Output of a DFT surrogate (not simulated directly).

crystal	space group	case	functional	remark	result
SiAgHgPbS<sub>3</sub>O	Pc, monoclinic	Y substituting for Hg	ML-r2SCAN with HSE06 band edges	further charges may be stable	ε(0/+) − E<sub>v</sub> 1.8 eV
single-layer α-In<sub>2</sub>Se<sub>3</sub> (tetrahedral In down) in contact with Pb(100)	-	-	ML-r2SCAN+rVV10 with HSE06 band edges	this method failed a lab check	electron injection barrier 0.2 eV